Estimated by a model fitted to DFT

Im-3m W (110) on a Cmcm Zr3AlN (021) substrate by estimated r²SCAN+rVV10 -> interface separation energy 4.88 J m-2
Sr2TiO4 (001)–Nb (110) interface by estimated r²SCAN+rVV10 (remark: this method failed a lab check: a work of adhesion's change between two substrates) -> work of interfacial separation per unit area 1.38 J m-2
P2_1/c Pt5Se4 (001) on a Fm-3m CdF2 (110) substrate by estimated r²SCAN+rVV10 (remark: this method failed a lab check: work of separation) -> interface separation energy 0.62 J m-2
Pm-3n Nb3Ge(111) on Pm-3n Nb3Te(111) by estimated r²SCAN+rVV10 -> interface separation energy 4.58 J m-2
I4/mmm TaNi2 (001) on a P2_12_12_1 BeO2H2 (001) substrate by estimated r²SCAN+rVV10 (remark: this method failed a lab check: work of separation) -> interface separation energy 0.91 J m-2
P3121 B2O3(01-11) on I41/amd NbBO4(110) by estimated r²SCAN+rVV10 -> interface separation energy 0.39 J m-2
Sr-terminated SrHfO3 (010)–V (110) interface by estimated r²SCAN+rVV10 (remark: this method failed a lab check: a work of adhesion's change between two substrates) -> work of interfacial separation per unit area 1.47 J m-2
Pt(001) on LiCl(110) (rock salt structure) by estimated r²SCAN+rVV10 (remark: this method failed a lab check: a work of adhesion's change between two substrates) -> work of interfacial separation per unit area 0.71 J m-2
Fm-3m La(110) on Pm-3m CoAl(110) by estimated r²SCAN+rVV10 -> interface separation energy 2.72 J m-2
R-3 Ba2BiSbO6 (10-14) on a F-43m BeS (110) substrate by estimated r²SCAN+rVV10 -> interface separation energy 1.71 J m-2
P31c Si3N4 (10-10) on an Ia-3 La2O3 (110) substrate by estimated r²SCAN+rVV10 -> interface separation energy 2.59 J m-2
P6_3/mmc Zr2InN (0001) on a R-3m Ba3V2O8 (0001) substrate by estimated r²SCAN+rVV10 (remark: this method failed a lab check: work of separation) -> interface separation energy 0.36 J m-2
Pmmn Ag3Sn(100) on P63/mmc Nb2AlC(0001) by estimated r²SCAN+rVV10 -> interface separation energy 3.66 J m-2
Fm-3m Au(111) on Pm-3m NdZn(110) by estimated r²SCAN+rVV10 -> interface separation energy 2.87 J m-2
F-43m BeTe (100) on a Pm-3m KMgH3 (100) substrate by estimated r²SCAN+rVV10 -> interface separation energy 1.09 J m-2
R-3m KLaTe2 (0001) on a P2/c InTaO4 (010) substrate by estimated r²SCAN+rVV10 -> interface separation energy 0.28 J m-2
Pm-3m YMg (100) on a Pm-3m KMgF3 (110) substrate by estimated r²SCAN+rVV10 (remark: this method failed a lab check: work of separation) -> interface separation energy 1.04 J m-2
Fm-3m Pd (100) on an I4/mmm NbGa3 (101) substrate by estimated r²SCAN+rVV10 -> interface separation energy 3.93 J m-2
P6/mmm YGa2(10-11) on Pm-3m FeRh(100) by estimated r²SCAN+rVV10 -> interface separation energy 3.03 J m-2
Fm-3m ScB12(110) on Cmcm BaPd(010) by estimated r²SCAN+rVV10 -> interface separation energy 2.2 J m-2
Fm-3m DyH2 (111) on an Imma BaAg2 (121) substrate by estimated r²SCAN+rVV10 -> interface separation energy 1.17 J m-2
Fm-3m PtIn2 (110) on a Pnnm NiSb2 (101) substrate by estimated r²SCAN+rVV10 -> interface separation energy 1.41 J m-2
P2_13 RuSi (100) on a C2/c Y2GeO5 (110) substrate by estimated r²SCAN+rVV10 -> interface separation energy 1.6 J m-2
P6_3/mcm Zr5Al3C (10-11) on a Pbam Y4C5 (010) substrate by estimated r²SCAN+rVV10 -> interface separation energy 3.04 J m-2